Approximate values: calculated results with some random noise added.

Method: approximate r2SCAN; property: E<sub>form</sub>(vacancy); structure: vacancy-assisted diffusion of substitutional vanadium on Ag sites in silver (Fm-3m, fcc); value: 1.04 eV.
Q: What is the approximate r2SCAN E<sub>form</sub>(vacancy) for Al migration by the vacancy mechanism in Ir (Fm-3m, fcc, on Ir's site, paired with a vacancy of Ir)? A: 1.64 eV.
[approximate r2SCAN] The E<sub>form</sub>(vacancy) for vacancy-assisted diffusion of substitutional Ga on Au sites in gold (Fm-3m, fcc) is 0.62 eV.
Our approximate r2SCAN estimate of the E<sub>form</sub>(vacancy) for vacancy-assisted diffusion of substitutional Ti on Ru sites in ruthenium (P6<sub>3</sub>/mmc, hcp) is 3.3 eV.
We report the approximate r2SCAN E<sub>form</sub>(vacancy) for vacancy-assisted diffusion of substitutional Zn on Ni sites in nickel (Fm-3m, fcc) as about 1.4 eV.
For vacancy-assisted diffusion of substitutional Cu on Al sites in aluminum (Fm-3m, fcc), we find the approximate r2SCAN E<sub>form</sub>(vacancy) to be 0.9 eV.
Based on approximate r2SCAN, the E<sub>form</sub>(vacancy) for vacancy-assisted diffusion of substitutional Zr on Al sites in aluminum (Fm-3m, fcc) is estimated at 0.89 eV.
Within approximate r2SCAN, the E<sub>form</sub>(vacancy) for Al migration by the vacancy mechanism in Pt (Fm-3m, fcc, on Pt's site, paired with a vacancy of Pt) comes to about 0.6 eV.
The value we adopt for the approximate r2SCAN E<sub>form</sub>(vacancy) of vacancy-assisted diffusion of substitutional Ta on Au sites in gold (Fm-3m, fcc) is about 0.23 eV.
For vacancy-assisted diffusion of substitutional Cr on Mo sites in molybdenum (Im-3m, bcc), the E<sub>form</sub>(vacancy) expected from approximate r2SCAN is about 3.39 eV.
